{"compound": "CeS2O6", "space_group": "P21/c, #14", "system": "calculated at 300 K", "method": "ML-r2SCAN+U", "median τ of heat-carrying phonons [ps]": 5}
{"compound": "ScZn5", "space_group": "P6/mmm", "method": "ML-DFT (r2SCAN)", "imaginary dielectric function ε2(633 nm)": 20}